Estimates, from a fitted model

Columns: ML-estimated mean atomic volume [Å³ per atom]; ML-estimated thermal conductivity λ [W/(cm K)]
Rb2Zn4P4O15: 15.05, 0.017
AgNb2Se4: 21.6, 0.012
Rb2Ni2HgCl8: 26.2, 0.0062
Cs3ErAs2S8 (C2/c, no. 15): 30.8, 0.0076
Cu5B3ClO9: 11.30, 0.043
YPdPb: 22.3, 0.13
K2Gd4Cl9O2: 23.5, 0.012
AlH6C6N2Cl2O2: 12.39, 0.025
Co10B3As2O24: 10.26, 0.034
Cr2FeSO8: 11.77, 0.053
RbAgGeF6 (Pbcn, no. 60): 15.70, 0.0079
Cd2GaAgSe4: 26.2, 0.012
Rb2TeMoI2O12: 16.29, 0.008
MgTcO3: 10.38, 0.075
Pbcm Bi3Ge5P9O: 21.9, 0.022
Li2Sr2Ta3O10: 12.52, 0.022
InCuOW: 14.49, 0.09
CoEu4B2O10: 11.61, 0.040
Rb2H9B3Sb4Cl2 (P-1, no. 2): 19.50, 0.014
Ba4ZnCI2N4: 26.6, 0.012
Sr3Lu(BSe3)3: 24.7, 0.009
HfGe2Au: 17.62, 0.16
Cs3Rb4P3S12: 31.4, 0.0066
Co4Si7Zr4: 14.30, 0.09
Li2.99Na0.01SbGa0.059O4.089: 9.43, 0.037
F5RhS: 13.69, 0.018
NaPrAs4O12: 13.50, 0.027
BaAg4W3O12: 14.23, 0.009
CsLiSe: 29.4, 0.010
Sr3P3WClO13: 14.38, 0.017
K3TeO3Cl: 22.8, 0.011
YbIO: 23.3, 0.027